Crystal  Symmetry  Case  Functional  Remark  Result
Co15Fe2Tm2  R-3m  -  ML-r2SCAN  -  reflectivity at 450 nm 57.6 %
ZnYCaSi3  Fmmm  -  ML-r2SCAN  -  Poisson's ratio 0.213
AuCu6Y2LaCa  P-3m1  -  ML-r2SCAN  -  bare Drude plasma energy 3.50 eV
Ni2Cu9ZnSeS2  I4/mmm  -  ML-r2SCAN  -  absorptive part of the interband relative permittivity at 1.5 eV 19.5
AlTi2O4  Fd-3m  -  ML-r2SCAN+U  -  vl 8.70 km/s
Ta2Pr5O12  C2/m  -  ML-r2SCAN+rVV10  4f moments left out  magnetization M 0.000 μB/atom
CdTeSe3  P-4m2  -  ML-r2SCAN shifted to the HSE06 gap  -  direct absorption onset at α = 10 μm⁻¹ 1.90 eV
SrTa2MgO6  R3  -  ML-r2SCAN+U  -  minimum lattice thermal conductivity κ_min 1.32 W/mK
(310)-oriented V2O5 surface  I4/m  from the bulk band edges  ML-HSE06  -  electron affinity 6.20 eV
Al2Ca  Cmcm  -  ML-r2SCAN  -  ħω_p (max) 4.93 eV
Fe4C  I4/mmm  -  ML-r2SCAN  -  magnetization M 2.030 μB/atom
Mn2La2O2SeS  P4mm  -  ML-r2SCAN  -  constant-volume specific heat (Cv, 298 K) 0.344 J/(g K)